Estimates, from a fitted model

Columns: ML-estimated enthalpy of formation from the elements [eV/atom]; ML-estimated fusion temperature [K]; ML-estimated average atomic volume [Å³/atom]
B<sub>4</sub>O: -0.89, 2172, 7.54
Ag<sub>2</sub>Sb: 0.01, 859, 20.4
HfAl<sub>2</sub>Ge: -0.48, 1648, 17.17
CrS<sub>2</sub>: -0.76, 1357, 16.58
Pd<sub>4</sub>Sc<sub>3</sub>: -0.93, 1592, 17.30
Ni<sub>3</sub>N<sub>2</sub>: 0.03, 1402, 9.22
Rh9N4: 0.11, 1559, 11.50
Si<sub>3</sub>Pd<sub>2</sub>: -0.39, 1238, 15.39
Fe2O7Se2: -1.24, 963, 13.11
K<sub>2</sub>Sn<sub>3</sub>O<sub>4</sub>: -1.60, 1021, 20.7
SrNi<sub>2</sub>S<sub>3</sub> [P6/mmm]: -1.06, 1437, 18.74
Er3Tl3SiSe8: -1.30, 1264, 27.3
Mn<sub>3</sub>Ga<sub>2</sub>(SiO<sub>4</sub>)<sub>3</sub>: -2.65, 1711, 10.16
Cs2SnF6 [Fm-3m]: -2.97, 922, 20.1
GePt<sub>5</sub>: -0.19, 1439, 15.03
ZrSb2Ru: -0.61, 1725, 20.7
Ba<sub>5</sub>P<sub>8</sub>: -1.05, 1465, 28.6
DySCl: -2.47, 1484, 25.5
Y<sub>3</sub>Tl<sub>5</sub>: -0.48, 1344, 25.8
K<sub>0.002</sub>La<sub>0.998</sub>: -0.02, 1197, 37.6
ZrF<sub>3</sub>: -3.64, 1153, 16.37
CrIn6NiO13: -1.80, 1599, 11.96
RhOF: -1.30, 1410, 11.03
Ga<sub>2</sub>Fe: -0.16, 1054, 13.72
Si<sub>3</sub>PtO<sub>7</sub>: -2.55, 1411, 13.04
Ni(ClO3)2: -0.31, 584, 13.40
MgH<sub>6</sub>SeO<sub>7</sub>: -1.32, 634, 9.52
InAsO<sub>4</sub>: -1.69, 1523, 12.81
NaSi<sub>3</sub>AsF<sub>18</sub>: -3.01, 434, 13.19
Ni3Bi [Pmma]: -0.02, 1208, 14.02
Gd5Pb4: -0.67, 1572, 29.6
Cu<sub>12</sub>Sb<sub>4</sub>Se<sub>13</sub>: -0.25, 866, 21.0